Surrogate-model predictions

crystal  symmetry  case  functional  remark  result
argutite (GeO2)  -  nearest-neighbour pair of the Ge vacancy and a single Na interstitial  estimated HSE06  -  pair binding energy at total charge -2 3.04 eV
CuAu-I ordered InGaAs2  P-4m2  Cu interstitial and the Cl-on-As substitution side by side, an ordered alloy  surrogate HSE06  shallow levels aren't counted  thermodynamic +3/+1 level above the valence band 0.19 eV
β-Ga2O3  -  nearest-neighbour configuration of Y substituting for Ga and the Be-on-Ga substitution  ML-HSE06  shallow levels aren't counted  transition level for 0/-1 relative to the VBM 1.24 eV
4H-SiC  -  Pt on C's site next to interstitial Si  estimated HSE06  shallow levels aren't counted  energy of the +3/+2 transition above the valence band top 0.13 eV
ZrO2  P42/nmc  scandium migration by the vacancy mechanism, tetragonal, on Zr's site, paired with a vacancy of Zr, charge -5  ML-predicted HSE06  -  migration barrier 3.01 eV
baddeleyite-type HfO2  -  N interstitial adjacent to interstitial F  ML-predicted HSE06  -  pair binding energy (F_i(0) + N_i(+3) → F_i–N_i(+3)) 0.87 eV
2H-WSe2  -  Cu_W-Zn_W pair  estimated HSE06  -  pair binding energy at total charge 0 0.91 eV
sinoite (Si2N2O)  -  B on Si's site next to Nb on Si's site  ML-HSE06  -  association energy for B_Si(-1) + Nb_Si(0) → B_Si–Nb_Si(-1) 0.38 eV
bulk hexagonal BN  -  Ge_B-Co_i pair  ML-estimated HSE06  -  charge-neutral pair binding energy 3.1 eV
zinc-blende AlAs  -  complex of a copper atom occupying an aluminum site and interstitial sodium  ML-predicted HSE06  -  fixed-charge binding energy (q = -1) 1.02 eV
wurtzite BeO  P63mc  nearest-neighbor pair of a C_Be substitution and an As atom occupying an O site  surrogate HSE06  -  energy released by the reaction As_O(-1) + C_Be(+2) → As_O–C_Be(+1) 4.5 eV
cubic GaAs  -  substitutional I on the As site with the Cr interstitial as its nearest neighbour  ML-predicted HSE06  shallow levels aren't counted  +2/0 thermodynamic level (from VBM) 1.17 eV